Estimates for ideal, clean interfaces

Task: estimate the surrogate r²SCAN+rVV10 result for a film of Ta<sub>5</sub>B<sub>6</sub>(010) [Cmmm] on MgAu(111) [Pm-3m].
Answer: work of separation 2.9 J m⁻²

Task: estimate the surrogate r²SCAN+rVV10 result for a film of RbAu(110) [Pm-3m] on B(11-20) [R-3m].
Answer: work of separation 1.32 J m⁻²

Task: estimate the surrogate r²SCAN+rVV10 result for a film of TaO<sub>2</sub>(100) [P4<sub>2</sub>/mnm] on SiO<sub>2</sub>(001) [I-42d] (remark: this method failed a lab check: work of separation).
Answer: work of separation 2.23 J m⁻²

Q: What does surrogate r²SCAN+rVV10 give for a film of YI<sub>3</sub>(0001) [R-3] on ScPO<sub>4</sub>(100) [I4<sub>1</sub>/amd]?
A: The work of separation is 0.23 J m⁻².

Q: What does surrogate r²SCAN+rVV10 give for Pn-3m Cu2O(110) on Fddd Ag2SeO4(011)?
A: The work of separation is 1.56 J m⁻².

Q: What does surrogate r²SCAN+rVV10 give for Fm-3m ZrO2(111) on Pnnm RuSb2(110)?
A: The work of separation is 0.54 J m⁻².

Task: estimate the surrogate r²SCAN+rVV10 result for a film of Co<sub>2</sub>B(101) [I4/mcm] on Zn(10-10) [P6<sub>3</sub>/mmc].
Answer: work of separation 3.11 J m⁻²

Task: estimate the surrogate r²SCAN+rVV10 result for a film of MgCN<sub>2</sub>(01-12) [R-3m] on BAs(100) [F-43m].
Answer: work of separation 0.26 J m⁻²

Task: estimate the surrogate r²SCAN+rVV10 result for a film of LaZn<sub>5</sub>(0001) [P6/mmm] on Ca<sub>3</sub>SnO(110) [Pm-3m] (remark: this method failed a lab check: work of separation).
Answer: work of separation 1.6 J m⁻²

Task: estimate the surrogate r²SCAN+rVV10 result for a film of Hf(10-10) [P6<sub>3</sub>/mmc] on ZrSiO<sub>4</sub>(110) [I4<sub>1</sub>/amd] (remark: this method failed a lab check: work of separation).
Answer: work of separation 1.97 J m⁻²

Q: What does surrogate r²SCAN+rVV10 give for a film of AuZn(111) [Pm-3m] on K<sub>2</sub>Te(111) [Fm-3m] (remark: this method failed a lab check: work of separation)?
A: The work of separation is 0.6 J m⁻².

Q: What does surrogate r²SCAN+rVV10 give for Pb(111) on Nb2C(0001) (anti-CdI2 structure) (remark: this method has passed no lab check, and failed one on pairs that react)?
A: The work of separation is 2.65 J m⁻².

Q: What does surrogate r²SCAN+rVV10 give for a film of MgGeAs<sub>2</sub>(100) [I-42d] on InGaN<sub>2</sub>(100) [Pmc2<sub>1</sub>] [wurtzite (11-20)]?
A: The work of separation is 1.78 J m⁻².

Task: estimate the surrogate r²SCAN+rVV10 result for I4/mmm TiAl3(001) on Cmcm InPO4(011) (remark: this method failed a lab check: work of separation).
Answer: work of separation 2.12 J m⁻²

Q: What does surrogate r²SCAN+rVV10 give for Fm-3m Pt(100) on P-3m1 SiTe2(10-10)?
A: The work of separation is 3.01 J m⁻².

Task: estimate the surrogate r²SCAN+rVV10 result for a film of MgO<sub>2</sub>H<sub>2</sub>(0001) [P-3m1] on B<sub>6</sub>As(0001) [R-3m].
Answer: work of separation 0.36 J m⁻²

Q: What does surrogate r²SCAN+rVV10 give for P4/mmm Sr2Nb5O9(001) on F-43m GaAs(110) (remark: this method failed a lab check: work of separation)?
A: The work of separation is 0.91 J m⁻².

Q: What does surrogate r²SCAN+rVV10 give for Rh(001) on a HfGeO<sub>4</sub>(112) substrate (remark: this method failed a lab check: a work of adhesion's change between two substrates)?
A: The work of separation is 2.11 J m⁻².

Task: estimate the surrogate r²SCAN+rVV10 result for a film of RuAl(110) [Pm-3m] on FeRh(100) [Pm-3m].
Answer: work of separation 4.11 J m⁻²

Task: estimate the surrogate r²SCAN+rVV10 result for a film of CuMnAs(001) [P4/nmm] on Cs<sub>2</sub>PbCl<sub>6</sub>(100) [Fm-3m] (remark: this method failed a lab check: work of separation).
Answer: work of separation 0.44 J m⁻²

Q: What does surrogate r²SCAN+rVV10 give for Fd-3m YPt2(100) on Pm-3m TmMg(100)?
A: The work of separation is 3.75 J m⁻².

Q: What does surrogate r²SCAN+rVV10 give for a film of Tc(10-11) [P6<sub>3</sub>/mmc] on MgAg(110) [Pm-3m]?
A: The work of separation is 3 J m⁻².

Task: estimate the surrogate r²SCAN+rVV10 result for a film of WN(10-10) [P-6m2] on SrZrO<sub>3</sub>(101) [Pnma] (remark: this method failed a lab check: work of separation).
Answer: work of separation 1.77 J m⁻²

Q: What does surrogate r²SCAN+rVV10 give for Fm-3m Au(110) on F-43m NbFeSb(110) (remark: this method failed a lab check: work of separation)?
A: The work of separation is 2.78 J m⁻².